# A fitted model's guesses (not calculations)

1. Tl6SrCl8 (Fm-3m): ML-HSE06 predicted least direct gap 3.68 eV
2. copper iron rhodium oxide Cu<sub>2</sub>FeRh<sub>3</sub>O<sub>7</sub> (P6<sub>3</sub>/mmc): ML-r2SCAN+U predicted least direct gap 0.85 eV
3. SrMg<sub>3</sub>Si<sub>4</sub>O<sub>12</sub> (C2): ML-HSE06 predicted least direct gap 6.70 eV
4. NpLiH<sub>2</sub>Br<sub>8</sub> (Ibca): ML-HSE06 predicted least direct gap 1.67 eV
5. PbVO<sub>4</sub>Cl (P-1): ML-HSE06 predicted least direct gap 3.48 eV
6. CaAuFeO4 (Pnna): ML-r2SCAN predicted least direct gap 1.43 eV
7. calcium platinum bromide CaPtBr<sub>6</sub> (R-3): ML-HSE06 predicted least direct gap 2.63 eV
8. potassium iron silicide K<sub>3</sub>FeSi<sub>4</sub> (P-4m2): ML-HSE06 predicted least direct gap 1.32 eV